Properties predicted by machine learning for materials that may not exist (not first-principles results):

a-SiO2–Lu3Tc interface by ML-r2SCAN (remark: a learned potential made the glass; this method failed a lab check) => WF_eff 3.3 eV
film of Re (0001) on Li2O (110) (antifluorite structure) by ML-r2SCAN+rVV10 (remark: this method failed a lab check) => work of separation 1.3 J/m²
Be15MnS16 (I-43m) by ML-r2SCAN+rVV10 => B_0 96 GPa
a-Ba0.6Zr0.4O1.4/4H-SiC stack by ML-r2SCAN with hybrid band edges (remark: a learned potential made the glass; this method failed a lab check) => conduction band offset (insulator relative to the semiconductor) 0.1 eV